Machine-learning estimates for possibly hypothetical materials (not first-principles results)

## MgCd on amorphous HfO2
ML-r2SCAN meta-GGA results
remark: a learned potential made the glass
unrelaxed W$_{sep}$: 1.75 J/m²

## Sr$_{2}$SnS$_{3}$F$_{2}$ (#62)
ML-r2SCAN meta-GGA results
average electron effective mass: 0.83 m₀